Estimates from a network trained on simulations for known or invented materials (not simulated directly):

When TlCdRhF6 (Imma) is calculated with ML-r2SCAN shifted to the HSE06 gap, the refractive index n (λ → ∞) is 1.72. We ran ML-r2SCAN shifted to the HSE06 gap on Cu₂FN (P6₃/m) and found that its refractive index n (λ → ∞) is 2.38. We ran ML-r2SCAN+rVV10 shifted to the HSE06 gap on Cl₈Cs₅Fr₃ (R3̄m) and found that its refractive index n (λ → ∞) is 1.592. When H11C11S4IN4 (P21/c) is calculated with ML-r2SCAN+rVV10 shifted to the HSE06 gap, the refractive index n (λ → ∞) is 2.00. When C8H8SrSbO9 (P-1) is calculated with ML-r2SCAN+rVV10 shifted to the HSE06 gap, the refractive index n (λ → ∞) is 1.77. We ran ML-r2SCAN+rVV10 shifted to the HSE06 gap on KH (Pm-3m) and found that its refractive index n (λ → ∞) is 1.64. We ran ML-r2SCAN+rVV10 shifted to the HSE06 gap on Ga₃O₆Sc (R3̄) and found that its refractive index n (λ → ∞) is 1.94. When TiZn2InNi2SbO11 (P-31c) is calculated with ML-r2SCAN+U shifted to the HSE06 gap, the refractive index n (λ → ∞) is 2.46. We ran ML-r2SCAN+rVV10 shifted to the HSE06 gap on AsNS2F6 (C2/m) and found that its refractive index n (λ → ∞) is 1.76. When NaOsH2Br8 (C2/m) is calculated with ML-r2SCAN+rVV10 shifted to the HSE06 gap, the refractive index n (λ → ∞) is 2.35. When LiLuSe₂ (R3̄m) is calculated with ML-r2SCAN+rVV10 shifted to the HSE06 gap, the refractive index n (λ → ∞) is 2.46. When ordered Ba₀.₂₅Ca₀.₇₅CO₃ (R32) is calculated with ML-r2SCAN shifted to the HSE06 gap, the refractive index n (λ → ∞) is 1.62. We ran ML-r2SCAN shifted to the HSE06 gap on Sn2BrN3O12 (P21) and found that its refractive index n (λ → ∞) is 1.73. When Bi2S3 (Pnma) is calculated with ML-r2SCAN+rVV10 shifted to the HSE06 gap, the refractive index n (λ → ∞) is 3.44. When NpSe2BrF (P21/m) is calculated with ML-r2SCAN+rVV10 shifted to the HSE06 gap, the refractive index n (λ → ∞) is 2.60. When CFeO₃ (C2/m) is calculated with ML-r2SCAN+U shifted to the HSE06 gap, the refractive index n (λ → ∞) is 1.79. When C₁₀H₁₇ON (P1) is calculated with ML-r2SCAN+rVV10 shifted to the HSE06 gap, the refractive index n (λ → ∞) is 1.61. We ran ML-r2SCAN shifted to the HSE06 gap on Ca₂Ge₅N₈ (Pmn2₁) and found that its refractive index n (λ → ∞) is 2.11. We ran ML-r2SCAN shifted to the HSE06 gap on Ba₂BiO₆Sc (Fm3̄m) and found that its refractive index n (λ → ∞) is 2.06. When HgBi2Te4 (C2/m) is calculated with ML-r2SCAN+rVV10 shifted to the HSE06 gap, the refractive index n (λ → ∞) is 4.54. When AuMgTe₃Y (P2₁/m) is calculated with ML-r2SCAN+rVV10 shifted to the HSE06 gap, the refractive index n (λ → ∞) is 3.34. When praseodymium oxysulfide (P3̄m1) is calculated with ML-r2SCAN shifted to the HSE06 gap, the refractive index n (λ → ∞) is 2.16. When C₆Ge₆Ni₄O₂₈Sn₃ (P4₂/mbc) is calculated with ML-r2SCAN shifted to the HSE06 gap, the refractive index n (λ → ∞) is 1.88. We ran ML-r2SCAN+rVV10 shifted to the HSE06 gap on Cl₆KOs (R3̄m) and found that its refractive index n (λ → ∞) is 2.18.